Estimates, from a fitted model

Columns: ML-estimated melting point [K]; ML-estimated Young's modulus E [GPa]; ML-estimated Debye temperature Θ_D [K]
TiO3: 1233, 130, 530
Na2AsS3: 762, 27.9, 242
RbLi2Br3: 803, 24.0, 185
SiCdGeS4: 1065, 48.1, 261
C2PdCl6: 344, 11.8, 150
F: 78.0, 8.9, 157
K3TbC2F14: 568, 25.6, 247
NdZn10Fe2: 1196, 137, 335